Values estimated by a neural network for real and hypothetical materials (not simulated directly).

amorphous Si–Ti–Al–La–O–N (21.4 at.% Si, 7.7 at.% Ti, 4.4 at.% Al, 3.3 at.% La, 49.9 at.% O and 13.3 at.% N) | an ML model of a learned potential | volumetric mass density 3.20 g/cm³
amorphous As3Se7 | an ML model of a learned potential | volumetric mass density 4.22 g/cm³
amorphous Si54La35Ta11 oxide | an ML model of a learned potential | volumetric mass density 4.44 g/cm³
amorphous Si–Sr–O–N (23.3 at.% Si, 20.7 at.% Sr, 33.6 at.% O and 22.4 at.% N) | an ML model of a learned potential | volumetric mass density 3.70 g/cm³
amorphous Si–Al–O–N (34.7 at.% Si, 2.2 at.% Al, 43.5 at.% O and 19.5 at.% N) | an ML model of a learned potential | volumetric mass density 2.55 g/cm³
amorphous Si56Al40Ti4 oxide | an ML model of a learned potential | volumetric mass density 2.40 g/cm³
amorphous Ta–Si–Sc–O (17.4 at.% Ta, 9.6 at.% Si, 4 at.% Sc and 68.9 at.% O) | an ML model of a learned potential | volumetric mass density 5.16 g/cm³
amorphous GeAsTeS (atomic ratio Ge:As:Te:S = 10:20:11:59) | an ML model of a learned potential | volumetric mass density 3.14 g/cm³